Estimates, from a fitted model

For each compound: ML-estimated direct gap [eV]; ML-estimated compression modulus [GPa]
As8S3 1.80 18
K$_{3}$Hf$_{2}$Cu$_{3}$S$_{7}$ (#60) 1.92 40
InBa2SbO6 3.22 160
Ca$_{3}$InN$_{3}$ 1.89 90
Ga0.39In0.61P 2.01 76
CsHgSbS$_{4}$ 2.59 17
OsSi4P4 1.88 130
Eu3SiS5 2.07 51
Cs$_{3}$Te$_{7}$C$_{4}$O$_{20}$ 4.12 34
SnS$_{0.84}$Se$_{0.16}$ 1.16 36
Ba$_{3}$N$_{2}$ (tribarium dinitride) 0.93 37
Ga$_{1.98}$Fe$_{0.02}$O$_{3}$ 4.72 190
BaSc$_{3}$Zn$_{2}$Sb$_{2}$As$_{3}$ 0.58 57
Sr$_{3}$N$_{2}$ (tristrontium dinitride) 1.47 61
ZrHgSe3 1.02 40
CsGdSe2 2.87 37
Na2TiO3 4.99 65
(TiH$_{3}$NH$_{3}$)$_{3}$Sb$_{2}$I$_{9}$ 1.61 12
Ga6GeSe10 2.35 41
Tl2AgBiBr0.8I5.2 2.04 19
P$_{4}$Se$_{9}$ 2.07 14